# Neural-network predictions (not calculations)

ML-r²SCAN+rVV10 run on Cu₃(SeO₃)₂H₂ (C2/m) finished: net spin moment = 0.00 μB/atom
ML-r²SCAN+rVV10 run on IrPtLiPSb (P3̄m1) finished: net spin moment = 0.00 μB/atom